Estimated by a model fitted to DFT

When a Cu-on-Cd substitution adjacent to the Co interstitial in Cd1 Te1 is calculated with ML-HSE06, the pair binding energy (positive if bound) for Cu(Cd)^{×} + Co(i)^{•} -> (Cu(Cd)–Co(i))^{•} is 0.64 eV.